The following values are all machine-learning estimates of the named functional's results, rather than calculations or measurements. Some random noise has been added.

For the Pt_i defect at the interface of Si(001) with an overlayer of amorphous Al0.6Ti0.4O1.7 (remark: an idealized interface; a learned potential made the glass), the dopant segregation energy (best interface site relative to the semiconductor interior, negative if the interface is preferred) at the ML-r2SCAN level of theory is -1.0 eV.
The table lists the ML-r2SCAN segregation energy (minimum dopant energy over interface sites minus its energy within the semiconductor) for As on the Ge sublattice placed at the Pd2Ge-on-Ge(111) interface (remark: an idealized interface) as -1.63 eV.
For Ag at an interstitial site at the interface that SiGe(001) forms with Ta5Si3 (relaxed from COD 1528331) (remark: an idealized interface), we find the ML-r2SCAN dopant segregation energy (best interface site relative to the semiconductor interior, negative if the interface is preferred) to be about -2.8 eV.
Applied to substitutional Te at the interface of Ge(001) with an overlayer of Pt2Ga3 (remark: an idealized interface), ML-r2SCAN gives the interface segregation energy (lowest-energy interface site minus semiconductor bulk site) as -2.0 eV.
